Approximate values from a learned model for materials that may not exist

1. Sc₃Fe₃Ag₇Bi₃S₁₇ [P2/m, No. 10], temperature: 300: ML-DFT (r2SCAN) mean lattice thermal conductivity with one isotope of each element at 300 K by the Boltzmann equation in r2SCAN 0.72 W/(m K)
2. ZrPo₂O₆ [Aea2, No. 41]: ML-hybrid DFT (HSE06) (remark: without LO-TO splitting) top optical phonon 769 cm-1
3. Co₈Ni₃Pt₅ [P4/mmm, No. 123], (110) slab: ML-DFT (r2SCAN) surface energy 2.14 J/m2
4. amorphous Mo47Ni53: ML-DFT (r2SCAN) (remark: a learned potential made the glass; the modulus is about 15% above a fully relaxed glass's) Young's modulus 162 GPa